Output of a DFT surrogate for materials that may not exist (not first-principles results)

ML-r²SCAN+rVV10 with HSE06 band edges run on P4mm BaTiO3(110) on I-42d CuInS2(101) finished: valence offset (film less substrate) = -2.3 eV
ML-r²SCAN+rVV10 with HSE06 band edges run on Sc2O3(100) [Ia-3]/InSe(0001) [P-6m2] interface finished: valence offset (film less substrate) = -1.6 eV
ML-r²SCAN+rVV10 with HSE06 band edges run on CuAlTe2(110) [I-42d]/KLaO2(10-14) [R-3m] interface, lattice match 2 finished: valence offset (film less substrate) = 1.4 eV
ML-r²SCAN+rVV10 with HSE06 band edges run on Ag2ZnSnS4(001) [I-42m]/Cu3TaS4(100) [P-43m] interface finished: valence offset (film less substrate) = 0.4 eV